Output of a DFT surrogate for materials that may not exist (not calculations)

When TlYTe2(0001) (R-3m, #166) is calculated with ML-r2SCAN+rVV10, the estimated surface band gap is 0.79 eV.

When Cs3MnCl5(110) (I4/mcm, #140) is calculated with ML-r2SCAN+U+rVV10, the estimated surface band gap is 4.12 eV.

We ran ML-r2SCAN+U+rVV10 on the (10-17) surface of AlCl3 (R-3) and found that its estimated surface band gap is 5.19 eV.

When Ba4InNbO8(201) (Cmmm, #65) is calculated with ML-DFT (r2SCAN), the estimated surface band gap is 2.58 eV.

We ran ML-DFT (r2SCAN) on SrY2ZnO5(100) (Pnma, #62) and found that its estimated surface band gap is 2.96 eV.

When the (010) surface of Ba2PO3N (Pnma) is calculated with ML-DFT (r2SCAN), the estimated surface band gap is 3.06 eV.

We ran ML-r2SCAN+rVV10 on AgMg2AlS4(001) (I-42m, #121) and found that its estimated surface band gap is 2.31 eV.

We ran ML-DFT (r2SCAN) on Sr6LaSc(BO3)6(10-11) (R-3, #148) and found that its estimated surface band gap is 3.42 eV.

We ran ML-r2SCAN+rVV10 on C12H10Br3N2Sb(1-10) (P-1, #2) and found that its estimated surface band gap is 1.72 eV.

When CaBe8Zn3Sb4Te10(211) (P-43m, #215) is calculated with ML-r2SCAN+rVV10, the estimated surface band gap is 0.65 eV.

We ran ML-DFT (r2SCAN) on CsRa2Nb3O10(111) (P4/mmm, #123) and found that its estimated surface band gap is 1.81 eV.

We ran ML-r2SCAN+rVV10 on RbSrTaSe4(100) (Pnma, #62) and found that its estimated surface band gap is 2.09 eV.

When CaCl2(001) (Pnma, #62) is calculated with ML-r2SCAN+rVV10, the estimated surface band gap is 6.05 eV.

When AcSeCl(001) (P4/nmm, #129) is calculated with ML-DFT (r2SCAN), the estimated surface band gap is 2.29 eV.

We ran ML-DFT (r2SCAN) on Sr3Zn3(TeO6)(VO4)2(10-10) (P321, #150) and found that its estimated surface band gap is 3.02 eV.

We ran ML-r2SCAN+rVV10 on La4Y2S9(201) (Pnma, #62) and found that its estimated surface band gap is 0.85 eV.

We ran ML-DFT (r2SCAN) on the (11-20) surface of Co3CrS6 (R-3) and found that its estimated surface band gap is 0.12 eV.

We ran ML-DFT (r2SCAN) on VCeO5(100) (C2/c, #15) and found that its estimated surface band gap is 1.25 eV.

When K2Se5(100) (P212121, #19) is calculated with ML-r2SCAN+rVV10, the estimated surface band gap is 0.86 eV.

When ordered Mg0.25Zn0.75Te(010) (Pmn21, #31) is calculated with ML-r2SCAN+rVV10, the estimated surface band gap is 2.09 eV.

When BeSbAsO6(0001) (P-31c, #163) is calculated with ML-DFT (r2SCAN), the estimated surface band gap is 2.17 eV.

We ran ML-DFT (r2SCAN) on Al2S3(001) (Fddd, #70) and found that its estimated surface band gap is 2.15 eV.

When YCuAl2S4(100) (I-42m, #121) is calculated with ML-DFT (r2SCAN), the estimated surface band gap is 1.18 eV.

When Dy2SiO5(10-1) (P21/c, #14) is calculated with ML-DFT (r2SCAN) (remark: 4f levels left out), the estimated surface band gap is 4.95 eV.

We ran ML-DFT (r2SCAN) on the (101) surface of Ca6Y2Al4O15 (C2) and found that its estimated surface band gap is 3.04 eV.

When CrF5(100) (Pbcm, #57) is calculated with ML-r2SCAN+U+rVV10, the estimated surface band gap is 0.99 eV.

We ran ML-DFT (r2SCAN) on the (311) surface of In2Si2O7 (Fd-3m) and found that its estimated surface band gap is 1.63 eV.

We ran ML-DFT (r2SCAN) on TlS2Cl3F8(010) (Cc, #9) and found that its estimated surface band gap is 3.68 eV.

When CuPF6(100) (Fm-3m, #225) is calculated with ML-DFT (r2SCAN), the estimated surface band gap is 1.57 eV.

When AlPO4(011) (C2221, #20) is calculated with ML-DFT (r2SCAN), the estimated surface band gap is 4.30 eV.

When LaCuB3O7(110) (Cmme, #67) is calculated with ML-r2SCAN+U, the estimated surface band gap is 1.60 eV.

When ScGaO3(001) (Pnma, #62) is calculated with ML-DFT (r2SCAN), the estimated surface band gap is 3.56 eV.